Estimates, from a fitted model

Columns: ML-estimated elastic constant c12 [GPa]; ML-estimated Debye temperature Θ_D [K]
B3Fe5 = 135, 637
HfZr2 intermetallic = 71, 249
Er2Re2O7 = 127, 430
Ca3ScF9 = 53, 489
CrCoNi0.95Cu0.05 intermetallic = 156, 483
Mo3P6.3Te0.7 = 93, 534
iron copper fluoride (Fe0.97Cu0.03F3) = 8.2, 374
mercury(I) hydride = 23.3, 113
Ni0.58Ti1.42 intermetallic = 101, 377
Mn2.02V0.276Au0.8Al0.904 intermetallic = 87, 321
CsKBr2 = 6.6, 140
V3Sb7 = 27.9, 239
rubidium zirconium fluoride (Rb7Zr6F31) = 17.5, 254
K3H2I5 = 10.1, 125
potassium silver bismuth chloride (K2AgBiCl6) = 21.3, 169
EuNiSn intermetallic (No. 189) = 32.7, 207